{"compound": "CaP₂SrZn", "space_group": "Cmc2₁, #36", "system": "Ca_Zn center, at the allowed chemical potentials that minimize its formation energy", "method": "ML-r2SCAN with HSE06 band edges", "remark": "further charges may be stable", "ΔHf (EF = E_VBM + Eg/2) [eV]": 0.88}
{"compound": "S₆Sb₃Sc", "space_group": "Cmc2₁, #36", "system": "Va_Sc migration, ion charge: 1, path: the easiest", "method": "ML-HSE06 on a learned potential's paths", "migration energy ΔEm [eV]": 1.15}